ML-DFT-r2SCAN gives V3Pd on Ga2AsP(001) an interfacial energy γ of 0.4 J/m².
ML-PBEsol + spin-orbit coupling predicts that ZrTiN2 (I41/amd) has an intrinsic resistivity at 300 K of 21 uOhm cm.
ML-r²SCAN with HSE06 band edges predicts that magnesium substituting for terbium in monoclinic Tb3ONSe2 (C2/m) (growth conditions giving the lowest defect formation energy) (remark: further charges may be stable) has a formation energy (E_F = E_g/2) of 1.3 eV.
ML-DFT-r2SCAN predicts that orthorhombic CaMg6In6 (Immm) has an estimated band gap of 0.0 eV.
ML-DFT-r2SCAN gives RuY on amorphous HfO2 (remark: a learned potential made the glass; this method failed a lab check) an effective work function of the metal on the dielectric of 3.3 eV.
ML-BEEF-vdW predicts that orthorhombic Na8Sr2Cd15Ag15 (Fmmm) has a ΔH_f of -0.1 eV per atom.
ML-DFT-r2SCAN gives amorphous Fe-Ba-Si (26 at.% Ba and 6 at.% Si, balance Fe) (remark: a learned potential made the glass; the modulus is about 15% above a fully relaxed glass's) an elastic modulus (E) of 41 GPa.
ML-r²SCAN+rVV10 predicts that the (001) surface of monoclinic NbF4 (C2/m) has a VBM depth below vacuum of 6.1 eV.
ML-DFT-r2SCAN predicts that rhombohedral ZnInPTe (R3m) has a modulus of rigidity (G) of 29 GPa.
an ML model of an optimally tuned hybrid with spin-orbit coupling gives rhombohedral BiAsSe3 (R-3) an estimated band gap of 0.8 eV.
ML-r²SCAN and r²SCAN+rVV10 predicts that tetragonal HgGa2Se4 (I-4) has an ion-clamped dielectric constant of 7.6.
ML-DFT-r2SCAN predicts that the (001) surface of tetragonal CsSc4PbO2Te2 (P4/mmm) has a CH3 adsorption energy (r2SCAN) of 1.0 eV.
ML-r²SCAN+rVV10 gives monoclinic KLaP2Se6 (P2_1/c) a mean κ_lat at 300 K with no phonon–isotope scattering (r2SCAN phonon BTE) of 0.6 W/mK.
ML-r²SCAN with hybrid band edges gives amorphous Hf0.9Mg0.1O1.9 on InGaAs2 (remark: a learned potential made the glass; this method failed a lab check) a conduction band offset (CBO, the insulator relative to the semiconductor) of 2.9 eV.
ML-DFT-HSE06 predicts that orthorhombic Ba2Mg3O5 (Cmcm) has an estimated band gap of 4.4 eV.
ML-r²SCAN+rVV10 predicts that R-3m KDyS2(10-14) on Fm-3m RbBr(100) (remark: this method failed a lab check) has a work per unit area to separate the interface into two free surfaces of 0.4 J/m².
ML-r²SCAN with HSE06's shift predicts that amorphous Nb82Co18 oxide (remark: a learned potential made the glass; this method failed a lab check) has an estimated optical band gap (Tauc) of 4.1 eV.
ML-DFT-r2SCAN predicts that the Hf impurity in Cu at T = 750 K has a segregation free energy at grain boundaries (ΔF_seg) of -0.8 eV.
ML-HSE06 + spin-orbit coupling predicts that the Al0.8125Ga0.1875P0.75Sb0.25/In0.1875Ga0.8125As0.5P0.5 heterojunction on a (001) GaAs substrate (remark: this method failed a lab check) has a ΔE_v (first layer relative to the second layer) of -0.1 eV.
ML-r²SCAN+rVV10 predicts that Cu3Au(111) on Hf-ended SrHfO3(010) (orthorhombic perovskite structure) (remark: this method failed a lab check) has a reversible work per unit area to separate the interface into two free surfaces of 1.1 J/m².
ML-r²SCAN+rVV10 predicts that a CuPd(110) coating on orthorhombic perovskite-type lanthanum gallate (100) (remark: this method failed a lab check) has a reversible work per unit area to separate the interface into two free surfaces of 1.4 J/m².
ML-r²SCAN+rVV10 gives an antimony(0001) coating on zabuyelite-type lithium carbonate (001) (remark: this method failed a lab check) a reversible work per unit area to separate the interface into two free surfaces of 0.2 J/m².
ML-GW (G0W0 from r²SCAN) predicts that monoclinic Y7CdF23 (Pm) has an estimated band gap of 10.1 eV.
ML-DFT-r2SCAN predicts that amorphous Nb37W30Al21Ti12 oxide (remark: a learned potential made the glass) has an ε(0) of 13.